Properties predicted by machine learning.

HfPt5Al (111) (P4/mmm, no. 123) | ML-r2SCAN meta-GGA | E_vac − EF: 4.9 eV
Cr (Im-3m), dilute Fe solute | ML-r2SCAN meta-GGA | E_sol relative to the pure solute element: 0.6 eV
film of zirconium monosulfide (001) on thallium monosulfide (011) (Immm) | ML-r2SCAN+rVV10 (remark: this method failed a lab check) | work of separation: 0.5 J m-2
Ti3V3Ga6Ag2Rh6 (20-1) (Cm, no. 8) | ML-DFT (PBEsol) | E_vac − EF: 4.4 eV
ScTl5AtHCl6 (P-1, no. 2) | ML-HSE06 hybrid DFT | estimated E_gap: 3.2 eV
NdNb7O19 (P1, no. 1), temperature: 300 | ML-r2SCAN meta-GGA | isotopically pure average lattice thermal conductivity at 300 K (r2SCAN, BTE): 2.4 W/mK
monolayer WS2 on Fe(110) | ML-r2SCAN+rVV10 with HSE06 band edges (remark: this method failed a lab check) | Schottky barrier height for electrons: 0.8 eV
RbY3Si8 (0001) (P-3m1, no. 164) | ML-r2SCAN meta-GGA | specific surface energy: 0.3 J m-2
YSc6Sn6 (0001) (P6/mmm, no. 191) | ML-RPBE | RPBE adsorption energy of O: -2.5 eV
Li3KSe2 (I4132, no. 214), Sm_Li defect | ML-r2SCAN with HSE06 band edges (remark: further charges may be stable; 4f levels left out) | donor level (0/+1) above Ev: 3.3 eV
Tl3Cu gate on zirconia | ML-r2SCAN meta-GGA (remark: a learned potential made the glass) | W_sep (unrelaxed): 0.3 J m-2
PdGeO4 (C2/m, no. 12) | ML-r2SCAN+rVV10 (remark: without LO-TO splitting) | maximum zone-center phonon frequency (no LO-TO splitting): 664 cm^-1